## Gd3AlO6 in Cmc21, (110) surface
an ML model of the study of adsorption in HSE06+D4 (starting from r2SCAN's structures) results
energy of adsorption of OH from the D4-corrected HSE06 hybrid functional: 1.0 eV

## (121)-oriented La4PtSn8 surface in Pmm2
ML-RPBE results
ΔE_C (RPBE): 3.3 eV

## Mn3CrSe8 in R-3m, (10-17) surface
ML-RPBE results
ΔE_H (RPBE): 0.0 eV

## PdPtS3 in R-3m, (01-15) surface
ML-RPBE results
RPBE-calculated adsorption energy E_ads for OH: 0.5 eV

## (023)-oriented LaYGe3 surface in Cmcm
ML-RPBE results
ΔE_O (RPBE): -1.4 eV

## (001)-oriented Ba2Nb8S11 surface in I4/mmm
ML-RPBE results
ΔE_H (RPBE): 0.0 eV

## Fe2P in Fm-3m, (110) surface
ML-RPBE results
ΔE_H (RPBE): -0.5 eV

## (112)-oriented Fe3W4Ge surface in P4/mmm
an ML model of the study of adsorption in HSE06 (starting from r2SCAN's structures) results
F adsorption energy (HSE06): -1.4 eV